Neural-network predictions for real and hypothetical materials (not simulated directly).

(107) Zn3Au4 surface (space group I4/mmm, #139)
functional: ML-RPBE
surface energy: 0.57 J/m2

(001) Ti4LiMnNiAl surface (space group P4/mmm, #123)
functional: ML-r²SCAN
surface energy: 1.51 J/m2